Machine-learning estimates, not calculations

Calculations on Fm-3m NdTe(100) on I4/mcm Mo5Si3(110) with estimated r2SCAN+rVV10 yield a work of separation of 1.9 J m-2.
With estimated r2SCAN+rVV10, we obtain for NaMgF<sub>3</sub>(101) with a NdN(100) overlayer a work of separation of 1.4 J m-2.